Neural-network predictions for materials that may not exist (not simulated directly).

ML-r2SCAN+rVV10 gives CoCl2 [#52] a highest longitudinal-optic mode frequency at the Brillouin zone centre of 304 cm-1.

ML-DFT (r2SCAN) gives LaRhSn5 [#123] an ε2 at 633 nm of 27.

ML-r2SCAN+rVV10 gives trigonal Mg4Ta2O9(0001) covered by cubic PbSe(100) an interface dipole of 0.7 eV.

ML-DFT (r2SCAN) gives Ba2CuO2F [#166] (300 K) a percentage of the inverse lifetime of heat-carrying phonons due to four-phonon collisions of 19.

ML-hybrid DFT (HSE06) gives a vacancy on the Bi sublattice (VBi) in Bi3InSe6 [#11] (remark: further charges may be stable) an E_CBM - E(-1/0) of 0.8 eV.

ML-DFT (r2SCAN) gives RbSiGa4Se8 [#5] an E-modulus of 31 GPa.

ML-DFT (r2SCAN) predicts that Ca8PF2 [#71] has a spectral width of the hyperbolic regime of 0.00 eV.

ML-DFT (r2SCAN) gives Sr2Pd3AuSb4 [#115] a total DOS at the Fermi energy of 0.36 per eV per atom.

ML-DFT (r2SCAN) predicts that La2Ge3N4 [#11] has a cohesion energy of 5.1 eV atom⁻¹.

ML-DFT (r2SCAN) predicts that Pd2PtAgB [P4/mmm] has a total DOS at the Fermi energy of 0.10 per eV per atom.

ML-r2SCAN+rVV10 predicts that trigonal BaMg2Sb2(0001) covered by cubic PrCd(110) has a shortest interatomic distance across the interface of 2.9 Å.

ML-r2SCAN+rVV10 gives PtSc2S4 [Immm] an ε2 at 1.25 eV excluding the intraband (Drude) term of 1.9.

ML-r2SCAN+U shifted to the HSE06 gap gives MgHgNiF6 [P-31c] a νd of 46.

ML-r2SCAN shifted to the HSE06 gap gives NaLuCu2F8 [#97] a long-wavelength refractive index of 1.50.

ML-DFT (r2SCAN) gives CaPtAs2 [#10] an average interband dielectric loss factor ε″ over the 800–2500 nm band of 7.

ML-r2SCAN and HSE06 predicts that Lu2Zn2S5 [Pna21] has a frequency of the strongest IR mode of 216 cm-1.